A fitted model's guesses for known or invented materials (not calculations)

With ML-r²SCAN+rVV10, we obtain for LaMg(110) [Pm-3m] on a boron arsenide (110) [F-43m] substrate, lattice match 3 (remark: this method failed a lab check) an ideal work of separation (W_sep) of 2.31 J m-2.
Calculations on orthorhombic Mn3VCo3Pd4 in Pmm2, No. 25 with ML-r²SCAN yield a ΔHf of -0.21 eV per atom.